Formula & Space group & Theory & Net moment [μB/atom] \\
\hline
triclinic ordered Cs$_{0.4}$K$_{0.6}$NaPuF$_6$ & P1 & ML-DFT-r2SCAN & 0.339 \\
monoclinic LiS & C2/m & ML-r2SCAN+D4 & 0.000 \\